Rough figures, taken from calculations and perturbed at random

N substituting for P adjacent to S substituting for P in zinc-blende GaP (space group F-43m, No. 216) was studied in approximate HSE06 (remark: the host may rearrange around N_P–S_P(-1)), where its binding energy of the complex (energy released on pairing) for N_P^{0} + S_P^{+} + 2 e⁻ -> (N_P–S_P)^{-} equals 1.18 eV.